* BaLa₈Ca₂ (space group C2/m): ML-DFT-r2SCAN root-mean-square Fermi velocity 2.21 ×10⁵ m/s
* Ba24Li7FeS4 (space group R-3m): ML-DFT-r2SCAN root-mean-square Fermi velocity 1.75 ×10⁵ m/s
* MnFeGa₆ (space group P4/mmm): ML-DFT-r2SCAN root-mean-square Fermi velocity 5.32 ×10⁵ m/s
* K₂Ru₄GaSn (space group P3̄m1): ML-DFT-r2SCAN root-mean-square Fermi velocity 4.30 ×10⁵ m/s
* Sr₂GaSbP (space group P2₁/m): ML-r2SCAN+rVV10 root-mean-square Fermi velocity 3.54 ×10⁵ m/s
* SnNbP₂ (space group P6̄m2): ML-DFT-r2SCAN root-mean-square Fermi velocity 6.26 ×10⁵ m/s
* Mg4CuSn3 (space group P4/mmm): ML-DFT-r2SCAN root-mean-square Fermi velocity 12.4 ×10⁵ m/s
* Ca6In3Sn6Pt2O12 (space group P-1): ML-r2SCAN+rVV10 root-mean-square Fermi velocity 6.71 ×10⁵ m/s